Machine-learning estimates, not calculations

formula; method; remark; interface separation energy [J/m²]
Pd₃S(110)/MgB₂(101̄1) junction; ML-r2SCAN+rVV10; -; 2.7
Li(110)/BaAgP(101̄2) junction; ML-r2SCAN+rVV10; this method failed a lab check: work of separation; 1.1